formula; space group; theory; second-order elastic constant C13 [GPa]
orthorhombic TiZrB₂; Pnma, no. 62; ML-DFT (r2SCAN); 97
monoclinic CsUO₅SeF; P2₁/c, no. 14; ML-DFT (r2SCAN); 15
rhombohedral Al₂SrSe₄; R3̄m, no. 166; ML-r²SCAN+rVV10; 14
MnNb3S6; P6322; ML-DFT (r2SCAN); 28
Ru2MgO4; P4322; ML-r²SCAN+U and HSE06; 168
V2B3; Cmcm; ML-DFT (r2SCAN); 139
tetragonal GaY₂TbC; P4/mmm, no. 123; ML-DFT (r2SCAN); 35
orthorhombic Sm₃AlSiIrRu; Fmmm, no. 69; ML-DFT (r2SCAN); 71
NpRhF6; P-1; ML-DFT (r2SCAN); 31
NdIrSn; P-62m; ML-DFT (r2SCAN); 106
orthorhombic PdBaSe₂; P222₁, no. 17; ML-r²SCAN+rVV10 and r²SCAN; 31
YRhGa5; P4/mmm; ML-DFT (r2SCAN); 64
monoclinic TaVS₄; P2/m, no. 10; ML-r²SCAN+rVV10; 11
trigonal Al₃Y₉P₂; P3̄m1, no. 164; ML-DFT (r2SCAN); 33
BaAlSe2; Pm; ML-r²SCAN+rVV10; 22
Hf5Te; Cm; ML-DFT (r2SCAN); 68